Rough figures, taken from calculations and perturbed at random

Within approximate HSE06, Nb on Hf's site in m-HfO2 is found to have a 0/-1 ionization level above the VBM of 4.72 eV.